Surrogate-model predictions

[ML-DFT-HSE06] monoclinic hafnium oxide, P–In defect pair (P(Hf)–In(Hf)) (remark: shallow levels aren't counted): (0/+1) CTL above the VBM = 0.63 eV
[surrogate DFT-HSE06] zinc-blende GaAs (F-43m), I on As's site next to Si on Ga's site: pair binding energy for I(As)⁺² + Si(Ga)⁺¹ ⇌ (I(As)–Si(Ga))⁺³ (energy released on pairing) = -0.87 eV
[estimated DFT-r2SCAN] LaAlO3 (R-3c), Ba migration by the interstitial mechanism, rhombohedral, charge +2: migration barrier = 1.7 eV
[estimated DFT-HSE06] IGZO (InGaZnO₄) (P2/m), Cr–As defect pair (Crᵢ–As(Zn)), ordered arrangement of the alloy atoms: pair binding energy for As(Zn)⁺¹ + Crᵢ⁰ ⇌ (As(Zn)–Crᵢ)⁺¹ (energy released on pairing) = 0.67 eV
[ML-DFT-HSE06] w-aluminum nitride, vacancy–Mn defect pair (V(N)–Mn(Al)) (remark: shallow levels aren't counted): (0/+1) CTL above the VBM = 1.74 eV
[estimated DFT-HSE06] α-alumina, Si–As defect pair (Si(Al)–As(Al)) (remark: shallow levels aren't counted): (+2/+3) CTL above the VBM = 3.27 eV
[ML-DFT-HSE06] zinc-blende gallium phosphide (F-43m), Co–Si defect pair (Coᵢ–Si(Ga)): pair binding energy for neutral pair from neutral constituents (energy released on pairing) = 0.66 eV
[ML-estimated DFT-r2SCAN] Sc2O3 (Ia-3), Sr migration by the vacancy mechanism, bixbyite, on Sc's site, paired with a vacancy of Sc, charge -4: migration barrier = 2.72 eV
[ML-predicted DFT-HSE06] wurtzite beryllium oxide, Zr–In defect pair (Zr(Be)–In(Be)): pair binding energy for In(Be)⁺¹ + Zr(Be)⁺² ⇌ (In(Be)–Zr(Be))⁺³ (energy released on pairing) = -1.37 eV
[ML-estimated DFT-HSE06] bixbyite In2O3 (Ia-3), Li on In's site next to Si on In's site: pair binding energy for EF = Ev + Eg/2 (energy released on pairing) = 1.09 eV
[ML-predicted DFT-HSE06] β-Ga2O3 (C2/m), C on O's site next to La on Ga's site: pair binding energy for neutral pair from neutral constituents (energy released on pairing) = -0.42 eV
[ML-DFT-HSE06] B4 zinc oxide, H–Cu defect pair (Hᵢ–Cuᵢ) (remark: shallow levels aren't counted): (0/+2) CTL above the VBM = 2.46 eV
[ML-estimated DFT-r2SCAN] Si2N2O (Cmc21), Sn migration by the interstitial mechanism, orthorhombic, charge 0: migration barrier = 0.93 eV
[ML-estimated DFT-HSE06] BN (F-43m), C on N's site next to Fe on B's site: pair binding energy for C(N)⁻¹ + Fe(B)⁻¹ ⇌ (C(N)–Fe(B))⁻² (energy released on pairing) = -1.09 eV
[surrogate DFT-HSE06] α-gallium nitride, defect pair of the vanadium interstitial and a Sn substitutional on Ga: pair binding energy for EF = Ev + Eg/2 (energy released on pairing) = -0.91 eV
[surrogate DFT-HSE06] zinc-blende indium phosphide, Ga–F defect pair (Ga(P)–F(P)): pair binding energy for EF = Ev + Eg/2 (energy released on pairing) = 0.97 eV
[ML-predicted DFT-r2SCAN] zirconia (ZrO₂) (P4₂/nmc), As hopping between interstitial positions, tetragonal, charge state -1: migration barrier = 0.9 eV
[ML-predicted DFT-r2SCAN] germanium (Ge) (Fd-3m), P hopping between interstitial positions, diamond-cubic, charge state -1: migration barrier = 0.6 eV
[ML-predicted DFT-HSE06] gallium antimonide-I, Ni–Mo defect pair (Ni(Ga)–Mo(Ga)): pair binding energy for Mo(Ga)⁰ + Ni(Ga)⁻¹ ⇌ (Mo(Ga)–Ni(Ga))⁻¹ (energy released on pairing) = 0.04 eV
[surrogate DFT-HSE06] HZO (HfZrO₄) (Pc), W–P defect pair (W(Hf)–P(O)), ordered arrangement of the alloy atoms (remark: shallow levels aren't counted): (−4/−3) CTL above the VBM = 5.23 eV
[surrogate DFT-r2SCAN] YOF (R-3m), Zr migration by the interstitial mechanism, rhombohedral, charge +4: migration barrier = 2.55 eV
[ML-predicted DFT-HSE06] ceria (CeO₂) (Fm-3m), Mn–Y defect pair (Mnᵢ–Y(Ce)): pair binding energy for Y(Ce)⁻¹ + Mnᵢ⁺³ ⇌ (Y(Ce)–Mnᵢ)⁺² (energy released on pairing) = 1.06 eV
[surrogate DFT-HSE06] 4H-silicon carbide, vacancy–Pt defect pair (V(Si)–Pt(C)): pair binding energy for Pt(C)⁺² + V(Si)⁰ ⇌ (Pt(C)–V(Si))⁺² (energy released on pairing) = 5.54 eV
[ML-predicted DFT-HSE06] tetragonal rutile tin dioxide, Ti–Mo defect pair (Ti(Sn)–Mo(Sn)) (remark: shallow levels aren't counted): (+1/+2) CTL above the VBM = 2.08 eV
[ML-predicted DFT-r2SCAN] InGaAs₂ (P-4m2), Al hopping between interstitial positions, ordered zinc-blende, charge state +1: migration barrier = 0.95 eV
[estimated DFT-HSE06] zinc-blende SiGe, Sn–Cr defect pair (Sn(Ge)–Cr(Ge)), ordered arrangement of the alloy atoms: pair binding energy for Cr(Ge)⁰ + Sn(Ge)⁰ ⇌ (Cr(Ge)–Sn(Ge))⁰ (energy released on pairing) = 0.08 eV
[ML-predicted DFT-HSE06] zinc-blende ZnS (F-43m), Ge–C defect pair (Ge(Zn)–C(S)): pair binding energy for C(S)⁰ + Ge(Zn)⁺² ⇌ (C(S)–Ge(Zn))⁺² (energy released on pairing) = 0.74 eV
[ML-estimated DFT-HSE06] diamond cubic silicon, Si–Ti defect pair (Siᵢ–Ti(Si)) (remark: shallow levels aren't counted): (0/+2) CTL above the VBM = 0.71 eV
[surrogate DFT-r2SCAN] aluminum arsenide (AlAs) (F-43m), S hopping between interstitial positions, zinc-blende, charge state +2: migration barrier = 1.29 eV
[ML-predicted DFT-HSE06] titanium dioxide (TiO₂) (P4₂/mnm), Pd hopping between interstitial positions, rutile, charge state +4: migration barrier = 1.42 eV
[estimated DFT-HSE06] Si3N4 (P63/m), Br migration by the vacancy mechanism, β-phase, on N's site, paired with a vacancy of N, charge -1: migration barrier = 4.99 eV
[estimated DFT-HSE06] α-tin monoxide (P4/nmm), S–Mn defect pair (S(O)–Mn(Sn)) (remark: shallow levels aren't counted): (−1/0) CTL above the VBM = 0.56 eV